Properties predicted by machine learning for possibly hypothetical materials (not calculations).

CrP2O5 [P1] was studied in ML-DFT-HSE06, where its predicted band gap E_g equals 3.3 eV.

LaTe2O5Cl [I4/mmm] was studied in ML-DFT-HSE06, where its predicted band gap E_g equals 3.4 eV.

Mg2In8Te7W7Se17 [P-1] was studied in ML-DFT-HSE06, where its predicted band gap E_g equals 0.8 eV.

NiUO4 [P4/nnc] was studied in ML-DFT-HSE06, where its predicted band gap E_g equals 3.1 eV.